Surrogate-model predictions

surrogate r2SCAN+rVV10 run on film of α-Ti3SiC2(0001) on fcc Pt(110) finished: ideal work of separation = 5.91 J/m²
surrogate r2SCAN+rVV10 run on Pm-3n V3Si(110) on Ia-3 AgSbF6(110) (remark: this method failed a lab check: work of separation) finished: ideal work of separation = 4.37 J/m²
surrogate r2SCAN+rVV10 run on film of cubic HoTe(100) on hexagonal Li3As(10-11) (remark: this method failed a lab check: work of separation) finished: ideal work of separation = 0.95 J/m²
surrogate r2SCAN+rVV10 run on Fm-3m VH2(110) on R-3c Zr3O(10-11) finished: ideal work of separation = 2.73 J/m²
surrogate r2SCAN+rVV10 run on film of hexagonal Be(10-10) on cubic ZrN(100) finished: ideal work of separation = 2.14 J/m²
surrogate r2SCAN+rVV10 run on film of orthorhombic YSi(010) on monoclinic PbTi3O7(001) (remark: this method failed a lab check: work of separation) finished: ideal work of separation = 2.13 J/m²
surrogate r2SCAN+rVV10 run on film of hexagonal YCu5(0001) on rhombohedral Sb2Te2Se(0001) (remark: this method failed a lab check: work of separation) finished: ideal work of separation = 1.17 J/m²
surrogate r2SCAN+rVV10 run on film of monoclinic Ni3Sn4(001) on CsCl-type SmRh(110) finished: ideal work of separation = 2.41 J/m²
surrogate r2SCAN+rVV10 run on film of CsCl-type TbZn(110) on rhombohedral FeBO3(0001) (remark: this method failed a lab check: work of separation) finished: ideal work of separation = 2.72 J/m²
surrogate r2SCAN+rVV10 run on P6/mmm LaGa2(10-11) on P4/mmm FePd(001) finished: ideal work of separation = 2.88 J/m²
surrogate r2SCAN+rVV10 run on R-3 Mo3Te4(10-11) on Pm-3m SmRh(100) finished: ideal work of separation = 2.31 J/m²
surrogate r2SCAN+rVV10 run on film of hexagonal Re(10-11) on cubic FeNi3(111) finished: ideal work of separation = 5.1 J/m²
surrogate r2SCAN+rVV10 run on film of cubic Cu3Au(100) on cubic SrTiO3(100) (remark: this method failed a lab check: work of separation) finished: ideal work of separation = 1.98 J/m²
surrogate r2SCAN+rVV10 run on film of tetragonal Mo3B2(201) on L12 Ni3Si(110) finished: ideal work of separation = 5.12 J/m²
surrogate r2SCAN+rVV10 run on P21/c La2Si2O7(011) on Fm-3m Rb2S(110) finished: ideal work of separation = 1 J/m²
surrogate r2SCAN+rVV10 run on film of rhombohedral Bi4Se3(0001) on hexagonal Tc(0001) finished: ideal work of separation = 2.09 J/m²
surrogate r2SCAN+rVV10 run on Al(111)/Si-terminated La2SiO5(010) stack (remark: this method failed a lab check: a work of adhesion's change between two substrates) finished: ideal work of separation = 1.04 J/m²
surrogate r2SCAN+rVV10 run on film of tetragonal Zr3Te(100) on cubic BaNbO3(100) finished: ideal work of separation = 2.54 J/m²
surrogate r2SCAN+rVV10 run on film of cubic LuS(100) on scheelite-type CaZnF4(101) (remark: this method failed a lab check: work of separation) finished: ideal work of separation = 1.52 J/m²
surrogate r2SCAN+rVV10 run on Fddd TiSi2(010) on R-3m Sr3V2O8(0001) (remark: this method failed a lab check: work of separation) finished: ideal work of separation = 0.97 J/m²
surrogate r2SCAN+rVV10 run on Pb(111) on YSi(010) (CrB structure) (remark: this method has passed no lab check, and failed one on pairs that react) finished: ideal work of separation = 1.35 J/m²
surrogate r2SCAN+rVV10 run on film of monoclinic HfSe3(10-1) on cubic C(110) finished: ideal work of separation = 1.63 J/m²
surrogate r2SCAN+rVV10 run on film of L12 VIr3(111) on cubic ScSe(100) finished: ideal work of separation = 2.52 J/m²
surrogate r2SCAN+rVV10 run on film of tetragonal NbP(101) on bcc Mo(100) finished: ideal work of separation = 4.73 J/m²
surrogate r2SCAN+rVV10 run on film of tetragonal WSi2(001) on tetragonal Ta2Ni(101) finished: ideal work of separation = 5.15 J/m²
surrogate r2SCAN+rVV10 run on TiAl(101)/Y2Si2O7(110) stack (remark: this method failed a lab check: a work of adhesion's change between two substrates) finished: ideal work of separation = 1.2 J/m²
surrogate r2SCAN+rVV10 run on P63/mmc La(0001) on P63/mcm Zr5Si3(10-11) finished: ideal work of separation = 2.59 J/m²
surrogate r2SCAN+rVV10 run on film of cubic Fe(111) on cubic ZrOS(100) (remark: this method failed a lab check: work of separation) finished: ideal work of separation = 2.09 J/m²
surrogate r2SCAN+rVV10 run on Cmce CoGe2(110) on P-3m1 SrZn2As2(10-11) (remark: this method failed a lab check: work of separation) finished: ideal work of separation = 1.19 J/m²
surrogate r2SCAN+rVV10 run on film of rutile RuO2(110) on CsCl-type NdCd(110) finished: ideal work of separation = 3.97 J/m²
surrogate r2SCAN+rVV10 run on Pm-3m YZn(110) on P6/mmm ThIr5(11-21) finished: ideal work of separation = 4.04 J/m²
surrogate r2SCAN+rVV10 run on film of hexagonal Re(10-10) on trigonal BeF2(10-11) (remark: this method failed a lab check: work of separation) finished: ideal work of separation = 0.74 J/m²